# Values estimated by a neural network for known or invented materials

With ML-r²SCAN with HSE06 band edges, we obtain for Sb_Si in BaMnS₆Si₂ (Cmcm) (remark: further charges may be stable) a (+1/0) donor level above the valence band of 1.52 eV.